Estimates from a network trained on simulations (not simulated directly)

lanthanum palladium gallium oxide (La3PdGa5O14) (P321, #150)
functional: ML-r2SCAN+U
shear modulus: 45.1 GPa

V6OsGa intermetallic (Pm-3, #200), (201) slab
functional: ML-DFT (r2SCAN)
surface energy: 2.97 J/m²

Ba3La2Al2In2Cu4Sn6 (R3m, #160)
functional: ML-DFT (r2SCAN)
plasma frequency: 2.25 eV

amorphous Ta79Sc21 oxide
functional: ML-DFT (r2SCAN)
remark: a learned potential made the glass
static dielectric constant: 18.8